Machine-learning estimates, not calculations

We ran ML-estimated HSE06 on W substituting for Ga complexed with the Ga vacancy in hexagonal gallium(III) nitride (remark: shallow levels aren't counted) and found that its transition level above valence band (0/-1) is 2.6 eV.

We ran ML-estimated HSE06 on Sc substituting for Al complexed with the O vacancy in sapphire (aluminium oxide) and found that its binding energy (positive if they attract) (Sc_Al(0) + v_O(-1) → Sc_Al–v_O(-1)) is 1.58 eV.

When Ag on Si's site next to I on O's site in α-quartz SiO2 in P3221 is calculated with estimated HSE06, the binding energy (positive if they attract) (Ag_Si(-1) + I_O(+1) → Ag_Si–I_O(0)) is 4.04 eV.

We ran ML-estimated HSE06 on Ti substituting for Ge complexed with the H interstitial in alpha-quartz germanium oxide and found that its binding energy (positive if they attract) (Ti_Ge(0) + H_i(+1) → Ti_Ge–H_i(+1)) is 0.15 eV.